monoclinic Ba<sub>6</sub>HfMnW<sub>4</sub>O<sub>18</sub> in C2, No. 5 was studied in ML-r2SCAN+U, where its hole mass equals 3.4 m_e.
PtHg$_3$Cd$_7$Mg$_{15}$S$_{26}$ in Pna2$_1$, No. 33 was studied in ML-r2SCAN+rVV10, without spin-orbit coupling, averaged at 300 K, over all directions, where its mean hole mass equals 3.4 mₑ.
Within ML-r2SCAN+rVV10, C$_{24}$H$_{16}$I$_2$Cu$_2$N$_2$O$_2$ in P$\bar{1}$, No. 2 is found to have a hole mass of 8.4 m_e.
Within ML-r2SCAN+rVV10, cesium indium chloride (Cs$_5$InCl$_6$) in C2/m, No. 12 is found to have a hole mass of 12.2 m_e.
Within ML-r2SCAN+rVV10, yttrium bismuth selenide (YBi$_3$Se$_6$) in Cm, No. 8 is found to have a hole mass of 0.67 m_e.
rubidium palladium oxide (RbPd$_2$O$_3$) in R$\bar{3}$m, No. 166 was studied in ML-DFT (r2SCAN), where its hole mass equals 2.28 m_e.
Within ML-r2SCAN+U, H$_2$NiGaF$_7$ in Imma, No. 74 is found to have a hole mass of 9.6 m_e.
Al6H11N7O4 in P-1 was studied in ML-r2SCAN+rVV10, where its hole mass equals 3.6 m_e.